Machine-learning estimates for real and hypothetical materials (not first-principles results):

[ML-r²SCAN] manganic fluoride (Pnma, No. 62): mass per unit volume = 3.7 g/cm³
[ML-r2SCAN shifted to the HSE06 gap+SOC] BiO3N3H6Al6 (P-1): α_dir(589 nm) = 0 per μm
[ML-r²SCAN] Cs2LiScBr6 (Fm-3m, No. 225): r2SCAN band gap before spin-orbit correction = 3.4 eV
[ML-r2SCAN+rVV10] (21-31) actinium(III) bromide surface (P63/m, No. 176), from the bulk band edges: electron affinity (EA) = 2.9 eV